Estimates for ideal, clean interfaces

Formula, Method, Remark, Result
F-43m CuBr(110) on I4/mmm K2HgO2(001), ML-predicted r2SCAN+rVV10, -, work of interfacial separation 0.25 J/m²
I-42d CuGaSe2(110) on Fm-3m K2O(110), ML-predicted r2SCAN+rVV10, -, work of interfacial separation 1.33 J/m²
TaN(11-20) [P-62m]/B2 TbZn(111) interface, ML-predicted r2SCAN+rVV10, -, work of interfacial separation 2.99 J/m²
cubic ZnTe(111)B/trigonal CaMg2Bi2(0001) interface, ML-predicted r2SCAN+rVV10, -, work of interfacial separation 0.85 J/m²
body-centered cubic Na(110)/tetragonal La2O2Te(103) interface, ML-predicted r2SCAN+rVV10, this method failed a lab check: work of separation, work of interfacial separation 0.54 J/m²
tetragonal Nb4O5(100)/cubic GaAs(110) interface, ML-predicted r2SCAN+rVV10, this method failed a lab check: work of separation, work of interfacial separation 2.03 J/m²
Fm-3m Al(111) on Cmcm ZrSi2(021), ML-predicted r2SCAN+rVV10, -, work of interfacial separation 1.99 J/m²
rhombohedral Bi(0001)/cubic Xe(111) interface, ML-predicted r2SCAN+rVV10, this method failed a lab check: work of separation, work of interfacial separation 0.19 J/m²
orthorhombic PtO2(100)/cubic FeSi(110) interface, ML-predicted r2SCAN+rVV10, -, work of interfacial separation 4.12 J/m²
cubic Mo3Ge(100)/t-HfO2(001) interface, ML-predicted r2SCAN+rVV10, this method failed a lab check: work of separation, work of interfacial separation 1.94 J/m²
α-Ta(100)/hexagonal HfB2(0001) interface, ML-predicted r2SCAN+rVV10, -, work of interfacial separation 6.32 J/m²
hexagonal TiB2(10-11)/trigonal SrMg2N2(0001) interface, ML-predicted r2SCAN+rVV10, this method failed a lab check: work of separation, work of interfacial separation 1.29 J/m²
Cu3Au(111)/HfO2(210) (polar orthorhombic hafnia structure) interface, ML-predicted r2SCAN+rVV10, this method failed a lab check: a work of adhesion's change between two substrates, work of separation (WoS) 1.04 J/m²
P-6m2 ZrTe(11-20) on Pm-3m TmAu(111), ML-predicted r2SCAN+rVV10, -, work of interfacial separation 1.84 J/m²
face-centered cubic Pt(110)/hexagonal PtSn(10-11) interface, ML-predicted r2SCAN+rVV10, -, work of interfacial separation 3.5 J/m²
L12 VRh3(111)/hexagonal YCu5(11-21) interface, ML-predicted r2SCAN+rVV10, -, work of interfacial separation 3.86 J/m²
face-centered cubic Ni(111)/tetragonal Co2B(101) interface, ML-predicted r2SCAN+rVV10, -, work of interfacial separation 3.73 J/m²
cubic PbS(100)/rhombohedral NaRhO2(10-14) interface, ML-predicted r2SCAN+rVV10, -, work of interfacial separation 1.01 J/m²
chalcopyrite-type CuPN2(110)/orthorhombic Sr2SnS4(010) interface, ML-predicted r2SCAN+rVV10, -, work of interfacial separation 0.72 J/m²
TaN(10-11) [P-6m2]/bct In(110) interface, ML-predicted r2SCAN+rVV10, -, work of interfacial separation 2.76 J/m²
bct In(101)/CsCl-type YbPd(110) interface, ML-predicted r2SCAN+rVV10, -, work of interfacial separation 1.86 J/m²
cubic LaZn(111)/hexagonal WN(10-10) interface, ML-predicted r2SCAN+rVV10, -, work of interfacial separation 2.26 J/m²
mullite-type Bi2Al4O9(010)/tetragonal BiOBr(001) interface, ML-predicted r2SCAN+rVV10, -, work of interfacial separation 0.18 J/m²
monoclinic TaSb2(001)/tetragonal FePt(001) interface, ML-predicted r2SCAN+rVV10, -, work of interfacial separation 4.42 J/m²